Properties predicted by machine learning for materials that may not exist (not calculations).

Formula & Space group & System & Method & Specific surface energy [J/m^2] \\
\hline
La4Ru3Sn & #123 & (100) slab & ML-DFT (r2SCAN) & 0.9 \\
CNiTi3 & #167 & (11-23) slab & ML-DFT (r2SCAN) & 2.5 \\